Machine-learning estimates for possibly hypothetical materials (not first-principles results)

According to ML-r²SCAN+rVV10 with HSE06 band edges, the Cu(111)/polar orthorhombic hafnia-type ZrO2(210) interface has an electron injection barrier of 2.12 eV.
According to ML-r²SCAN+rVV10 with HSE06 band edges, the Cu3Au(111)/SrO-terminated SrTiO3(001) interface has an electron injection barrier of 1.33 eV.
At the ML-r²SCAN+rVV10 with HSE06 band edges level, the Ir(111)/4H-type SiC(10−10) interface shows an electron injection barrier of 1.94 eV.
At the ML-r²SCAN+rVV10 with HSE06 band edges level, Pt3Sn(111) on LaScO3(010) (orthorhombic perovskite structure) shows an electron injection barrier of 3.68 eV.